formula  symmetry  case  method  remark  result
TlCoTiS3  Cmcm  -  ML-DFT (r2SCAN)  without LO-TO splitting  highest zone-center phonon frequency 369 cm-1
Al0.625In0.375Sb/AlP0.25As0.75, strained to InAs0.875P0.125 (001)  -  -  ML-HSE06 + SOC  this method failed a lab check  electron barrier from the first layer into the second -0.7 eV
Bi(0001) coating on ilmenite-type ZnTiO3(0001)  -  -  ML-r2SCAN+rVV10 with HSE06 band edges  -  electron barrier 2.3 eV
Zn24.2Ga15.4Sn4.4O56 glass  -  -  ML-r2SCAN+rVV10  a learned potential made the glass  Young's modulus 103 GPa
BaSe6Y5  C2/m  -  ML-DFT (r2SCAN)  -  plasma frequency 4.4 eV
S5Sc4Se  C2/m  point defect F_Se  ML-hybrid DFT (HSE06)  further charges may be stable  transition level above valence band (+1/0) 0.9 eV
CoSi2(111)/arsenene monolayer contact  -  -  ML-r2SCAN+rVV10 with HSE06 band edges  this method failed a lab check  electron barrier 0.8 eV
NiAl(110) coating on rock salt-type NaF(110)  -  -  ML-r2SCAN+rVV10 with HSE06 band edges  -  electron barrier 2.5 eV
amorphous Hf0.8Ba0.2O1.8/GaN interface  -  -  ML-r2SCAN with hybrid band edges  a learned potential made the glass; this method failed a lab check  electron barrier 2.0 eV
In0.5625Ga0.4375As0.1875P0.8125/Al0.25In0.75P, strained to In0.3125Ga0.6875As (110)  -  -  ML-HSE06 + SOC  this method failed a lab check  electron barrier from the first layer into the second 0.3 eV
EuZn2Si2  I4/mmm  (101) surface  ML-DFT (r2SCAN)  -  work function 2.7 eV
amorphous Si70Zr30 oxynitride with 45% N  -  -  ML-r2SCAN+rVV10  a learned potential made the glass  Young's modulus 138 GPa
BaC2CaO6  I-4  -  ML-hybrid DFT (HSE06)  -  predicted band gap 6.6 eV
C4N4Sc8Zr (11-20) surface  P6_3/m  -  ML-DFT (r2SCAN)  -  adsorption energy of H by r2SCAN -1.2 eV
GaAsPSe glass (atomic ratio Ga:As:P:Se = 41:39:9:11)  -  -  an ML model of a learned potential  -  density 4.7 g/cm³
Fm-3m AcH2(111) on P63/mmc Mg3BN3(10-12)  -  -  ML-r2SCAN+rVV10  this method failed a lab check  work of separation 1.5 J/m²
Ga0.4375In0.5625As/GaSb, strained to Ge (110)  -  -  ML-HSE06 + SOC  this method failed a lab check  hole barrier from the first layer into the second -0.9 eV
Ge0.375Si0.625/ZnS0.5Se0.3125Te0.1875, strained to Ge (001)  -  -  ML-HSE06 + SOC  this method failed a lab check  electron barrier from the first layer into the second 0.4 eV
Ge4OsPm2Rh3  P-4m2  neutral point defect V_Ge, Ge-rich regime  ML-DFT (r2SCAN)  -  formation energy 2.6 eV
K2Sn2O3  R-3m  K on Sn's site  ML-r2SCAN with HSE06 band edges  further charges may be stable  transition level above valence band (0/-1) 0.1 eV
Rh(111) on Ta-ended TaN(0001) (ε-TaN structure)  -  -  ML-r2SCAN+rVV10  this method failed a lab check  work of separation 6.5 J/m²
NdSbSe4  P2_1/c  -  ML-DFT (r2SCAN)  -  electronic permittivity by r2SCAN 11
Au21CrIr8Ti9 (111) surface  Fm-3m  -  ML-DFT (r2SCAN)  -  work function 4.8 eV
Mn2SnO5  I41/amd  (001) surface  ML-r2SCAN+U  -  ionization energy 6.2 eV
B4NbSc  P6/mmm  -  ML-DFT (r2SCAN)  -  formation energy -0.9 eV/atom
crystalline HfTaN2 on amorphous SiO2  -  -  ML-DFT (r2SCAN)  a learned potential made the glass; this method failed a lab check  effective work function 4.5 eV
F6IrMg (01-12) surface  R-3  from the bulk band edges  ML-hybrid DFT (HSE06)  -  ionization energy 9.2 eV
AlGeSe (0001) surface  R-3m  -  ML-DFT (r2SCAN)  -  ionization energy 4.6 eV
CuO3Si (001) surface  Pmmn  -  ML-r2SCAN+U+rVV10  -  ionization energy 7.1 eV
Au3Bi4Pd  Ama2  -  ML-DFT (r2SCAN)  -  plasma frequency 5.0 eV
Sn17.8Zn15In6.7O60.6 glass  -  -  ML-r2SCAN+rVV10  a learned potential made the glass  density 6.4 g/cm³
FH4K5  R-3m  -  ML-DFT (r2SCAN)  -  hole mass 4 m_e